Source of all values: a machine-learned model estimating the named method's output, not calculations or measurements. Some random noise has been added.

The ML-estimated r2SCAN data give the interfacial work of separation for a film of Ce(001) on anti-CdI2-type Ta2C(01-12) with 6.2 S atoms per square nanometre at the interface (remark: not checked against measurements) as about 2.08 J/m².
The ML-estimated r2SCAN number for the relaxed work of separation of the Cr(110)/matlockite-type LaOBr(001) boundary decorated with 10.7 atoms of S per square nanometre (remark: not checked against measurements) is 0.0 J/m².
For reference, the ML-estimated r2SCAN+rVV10 work of separation (relaxed, with the impurity staying on whichever surface gives the lower energy) for TiAl(101) bonded to BeAl2O4(101) (olivine structure) with C at 7.9 atoms per nm² in between (remark: this method failed a lab check: a work of adhesion's change between two substrates) is 1.34 J/m2.
For Ru(0001) on PdCoO2(01-12) (delafossite structure) with 1.0e15 atoms/cm² of C trapped beneath the film (remark: not checked against measurements), the relaxed film-substrate work of separation expected from ML-estimated r2SCAN is 2.4 J/m².
Question: For the TiAl(101)/Ti-ended Ti5Si3(0001) (Mn5Si3 structure) junction incorporating a sheet density of 9.4e14 F atoms per cm² (remark: this method has passed no lab check, and failed one on pairs that react), what is the work of separation after relaxation in ML-estimated r2SCAN+rVV10? Answer: 1.3 J/m2.
Modelling the W(110)/α-cristobalite-type SiO2(101) interface after the addition of 3.7 atoms/nm² of O (remark: not checked against measurements) with ML-estimated r2SCAN, one finds that the work of separation (relaxed, with the impurity staying on whichever surface gives the lower energy) is 0.12 J/m2.
For a system consisting of the Nb(110)/polar orthorhombic hafnia-type ZrO2(210) interface after the addition of Si at an areal density of 3.4 nm^-2 (remark: this method failed a lab check: a work of adhesion's change between two substrates), the ML-estimated r2SCAN+rVV10 relaxed separation work is 1.8 J/m2.
For the Ag(111)/rutile-type RuO2(101) interface after the addition of B at a coverage of 1/2 ML (remark: not checked against measurements), we find the ML-estimated r2SCAN impurity-modified work of separation to be 0.3 J/m².
Estimated relaxed adhesion energy (work per area to split the interface, minimized over which surface keeps the impurity) for Sn(100) on Nb-ended Nb2AlC(0001) (211 MAX structure) with S impurities at 6.0e14 cm⁻² trapped beneath the film (remark: not checked against measurements) (ML-estimated r2SCAN): about 0.3 J/m2.
Using ML-estimated r2SCAN+rVV10, we find that the interfacial work of separation (both surfaces relaxed, impurity retained by the one that binds it more strongly) for Pt(001) in contact with delafossite-type PdCoO2(01-12) across an interface containing 5.8 atoms/nm² of Al (remark: this method has passed no lab check, and failed one on pairs that react) is about 2.9 J/m2.
